# Predictions of a model fitted to DFT for materials that may not exist

## ordered Cd0.5Hg0.5Cl2 [P-42m], (001) slab
ML-r2SCAN+rVV10 results
VBM depth below vacuum: 7.98 eV

## Bi3Al8IrO18 [P21/m], (100) surface
ML-r²SCAN results
VBM depth below vacuum: 3.91 eV

## K2O4PuSr [P2/m], (10-1) slab
ML-r²SCAN results
VBM depth below vacuum: 2.60 eV

## Mg2O7V2 [Fd-3m], (311) slab
ML-r²SCAN results
VBM depth below vacuum: 7.04 eV

## CdF6Ni2 [Pbcn], (311) slab
ML-r²SCAN results
VBM depth below vacuum: 7.09 eV

## V2MoN2O13 [Cmm2], (010) surface
ML-r2SCAN+rVV10 results
VBM depth below vacuum: 8.04 eV

## BiIMnTe2 [P21/m], (001) slab
ML-r2SCAN+rVV10 results
VBM depth below vacuum: 5.57 eV

## K3Ni4O32S8V [C2/m], (42-3) slab
ML-r2SCAN+U results
VBM depth below vacuum: 7.27 eV

## NaAcTeH14C13O4 [P21/c], (111) slab
ML-r²SCAN results
VBM depth below vacuum: 5.02 eV

## C6H14N4 [C2/c], (10-2) slab
ML-r²SCAN results
VBM depth below vacuum: 4.65 eV

## Li3O4P [P-43n], (100) slab
ML-r²SCAN results
VBM depth below vacuum: 6.09 eV

## Ag4K2Se3 [C2/m], (001) slab
ML-r²SCAN results
VBM depth below vacuum: 3.26 eV

## CNSeOF5 [Pnma], (011) surface
ML-r2SCAN+rVV10 results
VBM depth below vacuum: 8.79 eV

## CaNi2Se3 [Cc], (010) slab
ML-r²SCAN results
VBM depth below vacuum: 5.12 eV

## Mo4O12PbTh [Pnma], (100) slab
ML-r²SCAN results
VBM depth below vacuum: 5.01 eV

## As3CsO8 [R-3m], (0001) slab
ML-r2SCAN+rVV10 results
VBM depth below vacuum: 4.79 eV